Estimated by a model fitted to DFT

| Compound | Space group | Case | Method | Remark | Result |
|---|---|---|---|---|---|
| silicon | - | germanium substituting for silicon paired with a vacancy on the silicon site | ML-estimated HSE06 | - | binding energy evaluated at mid-gap 0.43 eV |
| InGaZnO4 | P2/m | Ga vacancy and substitutional Hf on the Zn site side by side, an ordered alloy | ML-predicted HSE06 | shallow levels aren't counted | transition level for 0/-1 relative to the VBM 1.16 eV |
| cubic Y2O3 | Ia-3 | single Ni interstitial and Be occupying one Y site side by side | surrogate HSE06 | shallow levels aren't counted | transition level for +1/0 relative to the VBM 2.41 eV |
| corundum (Al2O3) | - | complex of iron substituting for aluminum and titanium replacing an aluminum atom | ML-predicted HSE06 | - | complex binding energy with E_F at the valence band's top -0.89 eV |
| β-Si3N4 | - | K at a Si site next to Si in place of one N atom | ML-estimated HSE06 | shallow levels aren't counted | thermodynamic +1/0 level above the valence band 2.07 eV |
| monoclinic HfO2 | - | Lu-on-Hf substitution with the Si_O substitutional defect as its nearest neighbour | ML-predicted HSE06 | - | pair binding energy at total charge -1 0.25 eV |
| Hf0.5Zr0.5O2 in hafnia's polar orthorhombic form, with Hf and Zr in alternate (001) planes | - | F_i interstitial beside Mg replacing a Zr atom | estimated HSE06 | shallow levels aren't counted | -1/-3 charge-state transition energy above the VBM 1.81 eV |
| zinc-blende GaAs | F-43m | Ca on Ga's site next to Cu on Ga's site | ML-estimated HSE06 | - | complex binding energy for total charge 0 0.26 eV |